ZnPdIn (Pnma) / ML-r2SCAN / intraband plasma frequency 6.37 eV
amorphous Al54Si38Sc8 oxide / ML-r2SCAN (remark: a learned potential made the glass) / estimated bandgap with tail states 4.36 eV
amorphous Fe66Hf34 oxynitride with 53% N / ML-r2SCAN (remark: a learned potential made the glass) / zero-frequency dielectric constant 21.0
TiTa<sub>2</sub>S<sub>6</sub> (C2/m) / ML-r2SCAN+rVV10 / estimated energy band gap 0.00 eV